Estimates for ideal, clean interfaces

P6/mmm NbB2(10-11) on R-3m Bi2Te3(0001) by ML-r²SCAN+rVV10 (remark: this method failed a lab check: work of separation) -> work of separation (WoS) 0.72 J m⁻²
L10 NbIr(101)/cubic Ir(111) interface by ML-r²SCAN+rVV10 -> work of separation (WoS) 5.25 J m⁻²
orthorhombic SrSn(010)/cubic Cu3Au(111) interface by ML-r²SCAN+rVV10 -> work of separation (WoS) 1.52 J m⁻²
hexagonal ScB2(0001)/hexagonal Ti2GaC(0001) interface by ML-r²SCAN+rVV10 -> work of separation (WoS) 8.99 J m⁻²
tetragonal Ta3B2(100)/β-WP2(010) interface by ML-r²SCAN+rVV10 -> work of separation (WoS) 3.75 J m⁻²
orthorhombic SrNbO3(101)/hexagonal Be(0001) interface by ML-r²SCAN+rVV10 -> work of separation (WoS) 1.87 J m⁻²
Fd-3m ZrW2(111) on R-3m RbErS2(10-14) by ML-r²SCAN+rVV10 (remark: this method failed a lab check: work of separation) -> work of separation (WoS) 1.52 J m⁻²
Fm-3m PrH2(111) on P6/mmm TiB2(0001) by ML-r²SCAN+rVV10 -> work of separation (WoS) 3.09 J m⁻²